# Estimates from a network trained on simulations for possibly hypothetical materials (not simulated directly)

crystal & theory & remark & result \\
\hline
ZnTe–In0.3125Al0.25Ga0.4375As0.75Sb0.25 heterointerface (substrate: GaSb(110)) & ML-HSE06 + spin-orbit coupling & this method failed a lab check & VBO (ZnTe − In0.3125Al0.25Ga0.4375As0.75Sb0.25) -0.35 eV \\
In0.5Al0.5As/In0.875Al0.125As on AlP(001) & ML-HSE06 + spin-orbit coupling & this method failed a lab check & VBO (In0.5Al0.5As − In0.875Al0.125As) -0.33 eV \\
Al0.5625Ga0.4375As0.6875P0.3125–InP heterointerface (substrate: AlAs0.875Sb0.125(001)) & ML-HSE06 + spin-orbit coupling & this method failed a lab check & VBO (Al0.5625Ga0.4375As0.6875P0.3125 − InP) 0.03 eV \\
In0.125Ga0.875As0.375P0.625–GaAs1−xPx (x = 0.3125) heterointerface (substrate: In0.0625Al0.9375P(001)) & ML-HSE06 + spin-orbit coupling & this method failed a lab check & VBO (In0.125Ga0.875As0.375P0.625 − GaAs0.6875P0.3125) -0.15 eV \\
InxAl1−xSb (x = 0.125)–InAs1−xSbx (x = 0.125) heterointerface (substrate: GaSb(001)) & ML-HSE06 + spin-orbit coupling & this method failed a lab check & VBO (In0.125Al0.875Sb − InAs0.875Sb0.125) 0.17 eV \\
ZnxCd1−xSe (x = 0.125)–ZnxCd1−xTe (x = 0.4375) heterointerface (substrate: GaAs(001)) & ML-HSE06 + spin-orbit coupling & this method failed a lab check & VBO (Zn0.125Cd0.875Se − Zn0.4375Cd0.5625Te) -1.10 eV \\
AlAs1−xPx (x = 0.4375)–GaAs1−xPx (x = 0.1875) heterointerface (substrate: AlP(001)) & ML-HSE06 + spin-orbit coupling & this method failed a lab check & VBO (AlAs0.5625P0.4375 − GaAs0.8125P0.1875) -0.77 eV \\
AlxGa1−xN (x = 0.1875)–InxGa1−xN (x = 0.0625) heterointerface (substrate: ZnO(0001)) & ML-HSE06 + spin-orbit coupling & this method failed a lab check & VBO (Al0.1875Ga0.8125N − In0.0625Ga0.9375N) -0.13 eV \\
Zn0.5625Cd0.4375Se/AlAs0.5P0.5 on GaSb(110) & ML-HSE06 + spin-orbit coupling & this method failed a lab check & VBO (Zn0.5625Cd0.4375Se − AlAs0.5P0.5) -0.51 eV \\
GaAs–InxGa1−xP (x = 0.25) heterointerface (substrate: InP(001)) & ML-HSE06 + spin-orbit coupling & this method failed a lab check & VBO (GaAs − In0.25Ga0.75P) 0.30 eV \\
AlxGa1−xAs (x = 0.375)–InxGa1−xP (x = 0.75) heterointerface (substrate: GaAs(001)) & ML-HSE06 + spin-orbit coupling & this method failed a lab check & VBO (Al0.375Ga0.625As − In0.75Ga0.25P) 0.18 eV \\
CdxMg1−xTe (x = 0.3125)–Cd0.3125Mg0.6875S0.1875Te0.8125 heterointerface (substrate: CdTe(001)) & ML-HSE06 + spin-orbit coupling & this method failed a lab check & VBO (Cd0.3125Mg0.6875Te − Cd0.3125Mg0.6875S0.1875Te0.8125) -0.01 eV \\
AlAs0.5P0.5/AlAs0.3125P0.6875 on GaAs(001) & ML-HSE06 + spin-orbit coupling & this method failed a lab check & VBO (AlAs0.5P0.5 − AlAs0.3125P0.6875) 0.05 eV \\
In0.5625Ga0.4375As0.3125P0.6875–In0.0625Al0.5625Ga0.375As0.4375Sb0.5625 heterointerface (substrate: InP(001)) & ML-HSE06 + spin-orbit coupling & this method failed a lab check & VBO (In0.5625Ga0.4375As0.3125P0.6875 − In0.0625Al0.5625Ga0.375As0.4375Sb0.5625) -0.43 eV \\
In0.25Ga0.75As0.3125Sb0.6875/In0.75Al0.0625Ga0.1875As0.8125Sb0.1875 on CdTe(110) & ML-HSE06 + spin-orbit coupling & this method failed a lab check & VBO (In0.25Ga0.75As0.3125Sb0.6875 − In0.75Al0.0625Ga0.1875As0.8125Sb0.1875) 0.24 eV \\
In0.9375Ga0.0625As0.75P0.25–Al0.125Ga0.875As0.125Sb0.875 heterointerface (substrate: InP(001)) & ML-HSE06 + spin-orbit coupling & this method failed a lab check & VBO (In0.9375Ga0.0625As0.75P0.25 − Al0.125Ga0.875As0.125Sb0.875) -0.69 eV \\
Hg0.5Cd0.5Se/ZnSe0.5Te0.5 on Ge(110) & ML-HSE06 + spin-orbit coupling & this method failed a lab check & VBO (Hg0.5Cd0.5Se − ZnSe0.5Te0.5) -0.03 eV \\
AlxGa1−xP (x = 0.5625)–AlP heterointerface (substrate: GaAs(001)) & ML-HSE06 + spin-orbit coupling & this method failed a lab check & VBO (Al0.5625Ga0.4375P − AlP) 0.27 eV \\
AlP–GaP1−xSbx (x = 0.125) heterointerface (substrate: In0.125Ga0.875As(001)) & ML-HSE06 + spin-orbit coupling & this method failed a lab check & VBO (AlP − GaP0.875Sb0.125) -0.83 eV \\
GaAs–Hg0.0625Mg0.9375S0.9375Te0.0625 heterointerface (substrate: GaAs(001)) & ML-HSE06 + spin-orbit coupling & this method failed a lab check & VBO (GaAs − Hg0.0625Mg0.9375S0.9375Te0.0625) 1.67 eV \\
InAs1−xSbx (x = 0.25)–In0.6875Al0.25Ga0.0625As0.9375P0.0625 heterointerface (substrate: GaSb(001)) & ML-HSE06 + spin-orbit coupling & this method failed a lab check & VBO (InAs0.75Sb0.25 − In0.6875Al0.25Ga0.0625As0.9375P0.0625) 0.31 eV \\
Si0.78125Ge0.125Sn0.09375–Si1−xGex (x = 0.8125) heterointerface (substrate: Ge(110)) & ML-HSE06 + spin-orbit coupling & this method failed a lab check & VBO (Si0.78125Ge0.125Sn0.09375 − Si0.1875Ge0.8125) -0.27 eV \\
InxGa1−xSb (x = 0.4375)–In0.25Al0.75As0.25Sb0.75 heterointerface (substrate: In0.875Al0.125As(001)) & ML-HSE06 + spin-orbit coupling & this method failed a lab check & VBO (In0.4375Ga0.5625Sb − In0.25Al0.75As0.25Sb0.75) 0.58 eV \\
InxAl1−xP (x = 0.375)–InxGa1−xAs (x = 0.8125) heterointerface (substrate: In0.875Al0.125As(001)) & ML-HSE06 + spin-orbit coupling & this method failed a lab check & VBO (In0.375Al0.625P − In0.8125Ga0.1875As) -0.37 eV \\
Hg0.0625Zn0.9375S0.875Se0.125–GaAs heterointerface (substrate: Ge(110)) & ML-HSE06 + spin-orbit coupling & this method failed a lab check & VBO (Hg0.0625Zn0.9375S0.875Se0.125 − GaAs) -1.26 eV \\
InxGa1−xAs (x = 0.125)–In0.0625Al0.25Ga0.6875Sb heterointerface (substrate: GaAs(001)) & ML-HSE06 + spin-orbit coupling & this method failed a lab check & VBO (In0.125Ga0.875As − In0.0625Al0.25Ga0.6875Sb) -1.02 eV \\
In0.125Al0.375Ga0.5As/AlAs on In0.375Al0.625As(001) & ML-HSE06 + spin-orbit coupling & this method failed a lab check & VBO (In0.125Al0.375Ga0.5As − AlAs) 0.33 eV \\
In0.125Al0.125Ga0.75As–Si1−xGex (x = 0.15625) heterointerface (substrate: Ge(110)) & ML-HSE06 + spin-orbit coupling & this method failed a lab check & VBO (In0.125Al0.125Ga0.75As − Si0.84375Ge0.15625) -0.03 eV \\
In0.1875Ga0.8125As0.75P0.25–InP heterointerface (substrate: InP(001)) & ML-HSE06 + spin-orbit coupling & this method failed a lab check & VBO (In0.1875Ga0.8125As0.75P0.25 − InP) 0.51 eV \\
InxGa1−xP (x = 0.5)–GaAs1−xPx (x = 0.8125) heterointerface (substrate: InP(110)) & ML-HSE06 + spin-orbit coupling & this method failed a lab check & VBO (In0.5Ga0.5P − GaAs0.1875P0.8125) -0.24 eV \\
In0.3125Ga0.6875Sb/AlAs0.375Sb0.625 on AlAs0.625Sb0.375(001) & ML-HSE06 + spin-orbit coupling & this method failed a lab check & VBO (In0.3125Ga0.6875Sb − AlAs0.375Sb0.625) 0.91 eV \\
In0.625Ga0.375Sb/Al0.6875Ga0.3125Sb on InP(001) & ML-HSE06 + spin-orbit coupling & this method failed a lab check & VBO (In0.625Ga0.375Sb − Al0.6875Ga0.3125Sb) 0.51 eV \\